Ra₂LaBe₂P₂H₅ (P4₂mc, tetragonal); ML-r²SCAN + SOC; conduction-band spin splitting: 0.1 meV